These calculated values have been blurred a little, so none is exact.

Entry for interstitial copper at the interface of germanium grown on (111)-oriented silicon (1.95×10¹⁴ atoms/cm²) (remark: another sort of site lies lower): approximate HSE06 energy change on moving the impurity from bulk silicon to the interface = 0.00 eV.
Method: approximate r²SCAN; property: bulk-to-interface segregation energy ΔE_seg (In₀.₅Ga₀.₅As bulk reference); structure: O_As or O_P at the In₀.₅Ga₀.₅As/InP(001) interface (0.72×10¹⁴ atoms/cm²); value: -0.2 eV.
The predicted bulk-to-interface segregation energy ΔE_seg (Si₀.₂₅Ge₀.₇₅ bulk reference) for substitutional Zn on Ge or Si sites at the Ge/Si₀.₂₅Ge₀.₇₅(001) interface (1.59×10¹⁴ atoms/cm²) (remark: the alloy is an ordered stand-in), using approximate r²SCAN, is -0.21 eV.
Within approximate HSE06, the bulk-to-interface segregation energy ΔE_seg (Al₀.₂₅Ga₀.₇₅N bulk reference) for arsenic substituted for nitrogen at the interface of Al₀.₂₅Ga₀.₇₅N grown on GaN(0001) (2.85×10¹⁴ atoms/cm²) comes to -0.32 eV.
Entry for the In₀.₅Ga₀.₅P/GaAs(001) heterojunction with an interfacial F interstitial (1.56×10¹⁴ atoms/cm²): approximate HSE06 bulk-to-interface segregation energy ΔE_seg (GaAs bulk reference) = -0.30 eV.
For reference, the approximate r²SCAN energy change on moving the impurity from bulk germanium to the interface for Tl in place of Ge at the interface of GaAs on Ge(001) (1.55×10¹⁴ per cm²) is about -0.6 eV.
The approximate r²SCAN energy change on moving the impurity from bulk silicon to the interface for B substituting for Ge or Si at the Si₀.₅Ge₀.₅/Si(001) heterointerface (1.69×10¹⁴ atoms/cm²) (remark: the alloy is an ordered stand-in) is about -0.2 eV.
